Estimates from a network trained on simulations.

Calculations on indium in silver at 600 K with ML-DFT-r2SCAN yield a Gibbs energy of GB segregation of -0.12 eV.

Calculations on Li2Co5O10 [P1, #1] with ML-r2SCAN+U+rVV10 yield an enthalpy of formation of -1.22 eV per atom.

Calculations on sodium lutetium sulfide (0001) (R-3m) grown on AgCd2GaS4 (110) (Pmn21), fit 2 with ML-r2SCAN+rVV10 (remark: this method failed a lab check) yield a separation work of 0.46 J/m2.

With ML-r2SCAN+rVV10, we obtain for melt-quenched amorphous HfSiOx (Hf:Si = 96:4) (remark: a learned potential made the glass) an energy of formation ΔE_f of -3.70 eV per atom.